ML-r2SCAN with HSE06 band edges gives ScP on GaSb(001) (remark: this method failed a lab check) a φBn of 0.4 eV.
ML-PBEsol + SOC gives trigonal zirconium cobalt germanide (Zr3Co2Ge6) in P-3m1 a ρ(300 K) of 68 μΩ cm.
ML-r2SCAN meta-GGA predicts that monoclinic Bi6O8S in Cm has an effective mass of electrons of 0.5 m_0.
ML-r2SCAN meta-GGA gives Hf as a dilute alloying solute in Au a heat of solution ΔH_sol from the pure element of -1.8 eV.
ML-r2SCAN+rVV10 predicts that the (101) facet of triclinic C10H10F6O in P-1 has a surface energy σ of 0.1 J/m^2.
ML-r2SCAN+rVV10 with HSE06 band edges predicts that GaSb (100) (F-43m) with a PdTe2 (0001) (P-3m1) overlayer (remark: this method failed a lab check) has a φBn of 0.6 eV.
ML-r2SCAN+rVV10 with HSE06 band edges predicts that I-42d CdSnP2(110) on Pnma CaSnO3(001) has a valence-band edge of CdSnP2 above that of CaSnO3 of 2.7 eV.
ML-BEEF-vdW, on RPBE's structures gives the (110) facet of tetragonal manganese palladium phosphide (MnPd2P2) in I4/mmm an energy of adsorption Ead of hydrogen at the BEEF-vdW level of 0.0 eV.
ML-r2SCAN+rVV10 predicts that trigonal barium strontium antimonide (Ba2SrSb2) in P-3m1 has an effective mass of holes of 0.4 m_0.
ML-r2SCAN+rVV10 predicts that P63/mmc Ru(10-11) on I4/mmm HfH2(101) (remark: this method failed a lab check) has an interfacial work of separation of 4.2 J/m^2.
ML-r2SCAN meta-GGA predicts that a neutral vacant Sn site (VSn) in trigonal SrSn2 intermetallic in P-3m1 (Sn-rich) has a formation energy of 1.3 eV.
ML-r2SCAN with HSE06 band edges gives Pd substituting for Cu (PdCu) in hexagonal Cu6WSiS8 in P63mc (in the growth that favours it most) (remark: further charges may be stable) an E_form (EF at midgap) of 1.1 eV.
ML-HSE06 hybrid DFT gives trigonal silver tantalum oxide (Ag2Ta4O11) in P3m1 an ε_inf of 5.0.
ML-HSEsol gives orthorhombic GaTiAsO6 in Pna21 (remark: without LO-TO splitting) an ω_max(Γ) of 850 cm⁻¹.
ML-r2SCAN meta-GGA gives the (001) facet of triclinic Sn2P2O7 in P-1 (from the bulk band edges) an ionisation energy of 6.3 eV.
ML-r2SCAN meta-GGA predicts that Hf and Cd on each other's sites in BaCdHf7O16 in R3 (charge: 0) has a ΔE for site exchange of a nearby atom pair of 0.4 eV.